Estimates, from a fitted model

For each compound: ML-estimated energy of formation [eV/atom]; ML-estimated shear modulus [GPa]
EuY = -0.04 12.6
ordered K1.8Li1.2Sb = -0.58 9.8
Be5Cd = 0.04 90
LiAgO = -1.09 22.3
Sm3O4 = -3.78 58
MoNi = -0.06 106
Nb2Ti (space group I4/mmm) = -0.02 31.4
In8Se9 = -0.57 20.1
DyFeS3 = -1.45 38.2
Rb8SiTe6 = -1.06 5.8
Ba9Sr2Mo5O24 = -2.81 36.1
Er2Pb2S7 = -1.21 29.8
Na4O3 = -1.36 27.0
Cs0.1K1.9TiCl6 = -2.04 8.1
PrP2 = -1.21 43.5
Li2Co2 = 0.05 26.4